Approximate values: calculated results with some random noise added.

Using approximate DFT-HSE06, we find that the partition energy in Al0.5Ga0.5As relative to GaAs for substitutional Zn on the Al or Ga site at the Al0.5Ga0.5As/GaAs(001) heterointerface (1.56 × 10¹⁴ atoms per square centimeter) is 0.1 eV.
Approximate DFT-r2SCAN puts the peak energy of the highest guest-atom jump for diffusion of Al-site Si via Al vacancies in hexagonal aluminum nitride AlN (P6_3mc, wurtzite, -2 charge state) at about 3.12 eV.
Approximate r2SCAN+rVV10 with HSE06 band edges band offset CBM(top layer) − CBM(bottom layer) for a LaOCl/YOI van der Waals heterostructure: 0.5 eV.
Result for vanadium diffusing interstitially in monoclinic indium gallium zinc oxide InGaZnO4 (P2/m, ordered crystalline, +2 charge state, unpaired electrons: 3) (remark: In r2SCAN a form with the displaced host atom further from the guest, or the host further rearranged, lies up to 0.3 eV below the lowest compact form; At the lowest form or the saddle a carrier is only weakly bound, and spreads over much of the supercell), approximate DFT-HSE06 level, migration energy along [0 1 0]: 1.00 eV.
Going by approximate r2SCAN (VASP, relaxed, k points: 4), the segregation energy with respect to a bulk site for As for Si in plane 4 (site 4, with 4 Si as neighbours) at a contact of amorphous Ti0.50Si0.50 on Si, sample 14 should be about -0.28 eV.
Using approximate r2SCAN (VASP, relaxed), we find that the ΔSBH for electrons for the Sb-for-Si substitution at plane 3, site 3 (4-fold coordinated by Si) in a-Ti0.50Si0.50-on-Si contact sample 1 is about -0.25 eV.
Result for C on Si's site next to a vacancy of N in β-Si3N4 (P63/m) (remark: C_Si–v_N can rearrange into a lower defect), approximate DFT-HSE06 level, Ec − ε(+3/+1): 4.8 eV.
System: diffusion of Ti-site Al via Ti vacancies in cubic titanium nitride TiN (Fm-3m, rock-salt) (remark: The lowest form has the vacancy as far from the guest as the definition allows, so they may repel, and be kept together only by the definition); functional: approximate DFT-r2SCAN; energy barrier for three-dimensional migration: about 3.85 eV.
Using approximate r2SCAN+rVV10, we find that the unrelaxed interfacial cleavage energy for the TiN(100)/monolayer MoSi2N4 junction is about 0.3 J/m².
What does approximate DFT-HSE06 give for the E_bind (energy cost of separating the pair) for Fermi energy at mid-gap of the Va_Ga-Va_Sb complex in zinc-blende GaSb (remark: v_Sb can rearrange into a lower defect)? about 2.0 eV.
In the approximate HSE06 + spin-orbit coupling description of AlN/Al0.4375Ga0.5625N on GaN(0001), the band offset CBM(second layer) − CBM(first layer) is -0.9 eV.
In approximate DFT-HSE06, the ε(−2/−3) − Ev associated with P on C's site next to a vacancy of Si in 4H-SiC (P63mc) (remark: P_C–v_Si can rearrange into a lower defect) is 3.64 eV.
For diffusion of Ir-site Ga via Ir vacancies in cubic Ir (Fm-3m, fcc), the E_form(vacancy) at the approximate DFT-r2SCAN level of theory is about 1.9 eV.
The predicted metastable donor ionization energy (+1/0) for the C_N-C_N complex in 2H-AlN, using approximate DFT-HSE06, is 4.07 eV.
According to approximate HSE06 + spin-orbit coupling, the ΔSBH for electrons for B substituting for Ge in atomic layer 1 (site 6, coordinated by 1 Ti, 1 Ge and 2 Si) in wide sample 6 of the interface between Si0.5Ge0.5 and amorphous Ti0.50(Si,Ge)0.50 equals 0.13 eV.
The short answer is that the approximate PBE0 E_bind (energy cost of separating the pair) for (Al_Zn-Va_Zn)× from Al_Zn• + Va_Zn′ for the Al_Zn-Va_Zn complex in wurtzite ZnO (P6_3mc) is about 0.89 eV.
Note that the approximate HSE06 (Ansatz, unrelaxed, k points: 2) ΔSBH for electrons for B for Si in the film (site 8, with 7 Ti and 1 Si as neighbours) at a contact of amorphous Ti0.50Si0.50 on Si, sample 1 is 0.15 eV.
In the case of Pt migration by the interstitial mechanism in ZrO2 (P21/c, monoclinic, charge 0) (remark: The lowest form's or the saddle's largest moves, in the smaller cell and then in HSE06, add up to over 0.8 Å, so HSE06's value is less sure), the 2D migration barrier in the (1 0 0) plane from approximate DFT-r2SCAN is 2.4 eV.
